Surrogate-model predictions (not calculations).

Ca12Bi4N3S (space group Im-3m), (100) surface by ML-DFT (r2SCAN) -> surface energy 0.68 J/m²
monoclinic Ag1 Ga1 S5 Se3 W3(13$\bar{3}$) (space group Cc, monoclinic) by ML-r2SCAN+rVV10 -> surface energy 0.92 J/m²
rhombohedral Au1 Ga1 In1(01$\bar{1}$8) (space group R$\bar{3}$m, rhombohedral) by ML-DFT (r2SCAN) -> surface energy 0.71 J/m²
monoclinic Au1 Ni1 P2 Sc1(001) (space group Cm, monoclinic) by ML-DFT (r2SCAN) -> surface energy 0.67 J/m²
C6H8N2O6 (space group C2/c), (110) surface by ML-r2SCAN+rVV10 -> surface energy 0.22 J/m²
tetragonal Au3 Ca1 Ge1(100) (space group I4mm, tetragonal) by ML-DFT (r2SCAN) -> surface energy 0.67 J/m²
orthorhombic Ac3 C4 Ce4 La1 N4(101) (space group Cmcm, orthorhombic) by ML-DFT (r2SCAN) -> surface energy 0.82 J/m²
tetragonal ordered Cd$_{0.8}$Hg$_{0.2}$Te(100) (space group I$\bar{4}$, tetragonal) by ML-r2SCAN+rVV10 -> surface energy 0.38 J/m²
monoclinic ordered Sn$_{0.3}$Ge$_{0.5}$Si$_{0.2}$O$_2$(100) (space group P2, monoclinic) by ML-DFT (r2SCAN) -> surface energy 1.28 J/m²
Cs2LiYH6 (space group Fm-3m), (111) surface by ML-DFT (r2SCAN) -> surface energy 0.24 J/m²
tetragonal Ni6 Rh1 Zn1(103) (space group P4/mmm, tetragonal) by ML-DFT (r2SCAN) -> surface energy 2.11 J/m²
tetragonal La2 Te4 Zn1(101) (space group I$\bar{4}$2d, tetragonal) by ML-r2SCAN+rVV10 -> surface energy 0.60 J/m²
C2H6ON2 (space group P21/c), (010) surface by ML-r2SCAN+rVV10 -> surface energy 0.18 J/m²
orthorhombic Ca1 Cu21 Sn3 Sr7 Zn7(101) (space group Imma, orthorhombic) by ML-DFT (r2SCAN) -> surface energy 0.93 J/m²
Sc2Pt4GaGe (space group Amm2), (001) surface by ML-DFT (r2SCAN) -> surface energy 1.56 J/m²
hexagonal Ni3 V1(20$\bar{2}$1) (space group P6$_3$/mmc, hexagonal) by ML-DFT (r2SCAN) -> surface energy 2.68 J/m²